Estimated by a model fitted to DFT

| crystal | symmetry | system | method | remark | result |
|---|---|---|---|---|---|
| m-HfO2 | - | cadmium-lanthanum pair (Cd(Hf)–La(Hf)) | surrogate HSE06 | - | binding energy Eb for Cd(Hf)^{+} + La(Hf)^{0} → (Cd(Hf)–La(Hf))^{+} (> 0 is attractive) 0.96 eV |
| α-Al2O3 | #167 | chlorine-tin pair (Cl(O)–Sn(Al)) | estimated HSE06 | - | binding energy Eb for Fermi energy at the valence band edge (> 0 is attractive) -0.41 eV |
| rutile GeO2 | #136 | fluorine-copper pair (F(O)–Cu(i)) | ML-predicted HSE06 | shallow levels aren't counted | (+/0) level's depth below the conduction band minimum 0.21 eV |
| 3C-SiC | F-43m | interstitial F next to interstitial K | surrogate HSE06 | - | binding energy Eb for neutral pair from neutral constituents (> 0 is attractive) 3.12 eV |
| Si | - | silver-beryllium pair (Ag(Si)–Be(Si)) | ML-HSE06 | shallow levels aren't counted | (-/2-) level's depth below the conduction band minimum 0.18 eV |
| GaN | - | magnesium-vacancy pair (Mg(Ga)–Va(Ga)) | ML-estimated HSE06 | - | binding energy Eb for Mg(Ga)^{-} + Va(Ga)^{+} → (Mg(Ga)–Va(Ga))^{0} (> 0 is attractive) 0.56 eV |
| β-Ga2O3 | #12 | zinc-oxygen pair (Zn(Ga)–O(i)) | surrogate HSE06 | - | binding energy Eb for Zn(Ga)^{-} + O(i)^{+} → (Zn(Ga)–O(i))^{0} (> 0 is attractive) 0.82 eV |
| ordered ferroelectric Hf0.5Zr0.5O2 | #7 | iron interstitial migration, +2 charge state | surrogate r2SCAN | - | migration barrier 2.34 eV |
| Ge | - | boron-fluorine pair (B(Ge)–F(Ge)) | ML-HSE06 | shallow levels aren't counted | (0/-) level relative to the valence band maximum 0.67 eV |
| GaAs | - | hydrogen-potassium pair (H(i)–K(i)) | ML-HSE06 | - | binding energy Eb for H(i)^{-} + K(i)^{+} → (H(i)–K(i))^{0} (> 0 is attractive) 0.7 eV |
| AlN | - | beryllium-tin pair (Be(Al)–Sn(Al)) | ML-estimated HSE06 | - | binding energy Eb for Fermi energy at mid-gap (> 0 is attractive) 0.7 eV |
| bixbyite In2O3 | - | calcium-sodium pair (Ca(In)–Na(In)) | estimated HSE06 | shallow levels aren't counted | (-/2-) level relative to the valence band maximum 1.49 eV |
| rhombohedral LaAlO3 | #167 | hydrogen interstitial migration, -1 charge state | estimated HSE06 | - | migration barrier 0.92 eV |
| α-quartz SiO2 | #154 | tellurium-tellurium pair (Te(O)–Te(O)) | ML-HSE06 | - | binding energy Eb for Te(O)^{-} + Te(O)^{0} → (Te(O)–Te(O))^{-} (> 0 is attractive) 0.99 eV |
| monoclinic ZrO2 | #14 | carbon-copper pair (C(Zr)–Cu(Zr)) | ML-HSE06 | - | binding energy Eb for Fermi energy at the conduction band edge (> 0 is attractive) -0.78 eV |
| InGaZnO4 | #10 | barium-sodium pair (Ba(Zn)–Na(Ga)), compositionally ordered alloy | ML-estimated HSE06 | - | binding energy Eb for Ba(Zn)^{0} + Na(Ga)^{0} → (Ba(Zn)–Na(Ga))^{0} (> 0 is attractive) 0.82 eV |
| 2H-WSe2 | #194 | hydrogen-manganese pair (H(i)–Mn(i)) | ML-HSE06 | shallow levels aren't counted | (2+/+) level's depth below the conduction band minimum 0.81 eV |
| wurtzite BeO | - | gallium-germanium pair (Ga(Be)–Ge(Be)) | ML-HSE06 | - | binding energy Eb for Ga(Be)^{-} + Ge(Be)^{2-} → (Ga(Be)–Ge(Be))^{3-} (> 0 is attractive) 0.28 eV |
| GaP | - | vacancy-carbon pair (Va(Ga)–C(i)) | ML-predicted HSE06 | - | binding energy Eb for neutral pair from neutral constituents (> 0 is attractive) 3.38 eV |
| β-Si3N4 | - | vacancy-lithium pair (Va(Si)–Li(i)) | ML-predicted HSE06 | - | binding energy Eb for Fermi energy at the conduction band edge (> 0 is attractive) 3.04 eV |
| h-BN | #194 | fluorine-hydrogen pair (F(N)–H(i)) | ML-HSE06 | - | binding energy Eb for neutral pair from neutral constituents (> 0 is attractive) 3.69 eV |
| ZnS | F-43m | Bi migration by the interstitial mechanism, zinc-blende, charge +3 | ML-predicted HSE06 | - | migration barrier 1.33 eV |
| InP | - | platinum interstitial migration, +2 charge state | ML-estimated r2SCAN | - | migration barrier 1.07 eV |
| anatase TiO2 | - | hafnium-scandium pair (Hf(Ti)–Sc(Ti)) | ML-estimated HSE06 | - | binding energy Eb for neutral pair from neutral constituents (> 0 is attractive) -0.03 eV |
| MgO | - | arsenic interstitial migration, +1 charge state | estimated HSE06 | - | migration barrier 0.97 eV |
| CdTe | - | phosphorus-silicon pair (P(Te)–Si(Te)) | estimated HSE06 | - | binding energy Eb for P(Te)^{+} + Si(Te)^{0} → (P(Te)–Si(Te))^{+} (> 0 is attractive) 0.91 eV |
| diamond (C) | - | oxygen-tungsten pair (O(C)–W(C)) | ML-estimated HSE06 | shallow levels aren't counted | (0/-) level relative to the valence band maximum 3.77 eV |
| cassiterite (SnO2) | - | magnesium-vacancy pair (Mg(Sn)–Va(O)) | ML-HSE06 | - | binding energy Eb for Fermi energy at the valence band edge (> 0 is attractive) 0.67 eV |